Properties predicted by machine learning for materials that may not exist.

orthorhombic HfSi(110)/orthorhombic La3TaO7(001) interface; ML-r2SCAN+rVV10 with HSE06 band edges (remark: this method failed a lab check); electron barrier: 1.3 eV
cubic LuMg(110)/orthorhombic perovskite YScO3(100) interface; ML-r2SCAN+rVV10 with HSE06 band edges (remark: this method failed a lab check); electron barrier: 1.6 eV
CsCl-type HoMg(100)/orthorhombic ZrGeTe4(010) interface; ML-r2SCAN+rVV10 with HSE06 band edges (remark: this method failed a lab check; 4f levels left out); electron barrier: 0.2 eV
Fe2P-type Pd2Si(0001)/trigonal SrMg2Sb2(0001) interface; ML-r2SCAN+rVV10 with HSE06 band edges (remark: this method failed a lab check); electron barrier: 0.7 eV
Fm-3m TbAs(100) on F-43m InP(110), fit 4; ML-r2SCAN+rVV10 with HSE06 band edges (remark: this method failed a lab check; 4f levels left out); electron barrier: 0.5 eV
Pnma HfSi(110) on P31c Ge3N4(10-10); ML-r2SCAN+rVV10 with HSE06 band edges (remark: this method failed a lab check); electron barrier: 1.5 eV
C2/m Pt3Si(10-1) on P4/nmm WO3(001); ML-r2SCAN+rVV10 with HSE06 band edges (remark: this method failed a lab check); electron barrier: -0.6 eV
cubic Sc3InN(110)/cubic SrSe(100) interface; ML-r2SCAN+rVV10 with HSE06 band edges (remark: this method failed a lab check); electron barrier: 0.2 eV